Estimates from a network trained on simulations for known or invented materials (not calculations).

Sc2HfAlC in No. 123
functional: ML-r2SCAN
estimated bandgap energy: 0.00 eV

Sr4Eu8Lu3Ta6Nb3H36 in No. 71
functional: ML-r2SCAN+U
estimated bandgap energy: 0.03 eV

Ti2Fe2CoPtSc2 in No. 115
functional: ML-r2SCAN
estimated bandgap energy: 0.00 eV

Sr16Ca8Zr6Pd3 in No. 2
functional: ML-r2SCAN
estimated bandgap energy: 0.00 eV

Ca6Sc8YO24 in No. 4
functional: ML-r2SCAN
estimated bandgap energy: 0.20 eV

SrMg3Cu4Ge6O20 in No. 14
functional: ML-r2SCAN+U
estimated bandgap energy: 2.50 eV

CdHg3Sb16Te7 in No. 6
functional: ML-r2SCAN+rVV10
estimated bandgap energy: 0.00 eV

BaSrAsCl in No. 160
functional: ML-r2SCAN+rVV10
estimated bandgap energy: 1.44 eV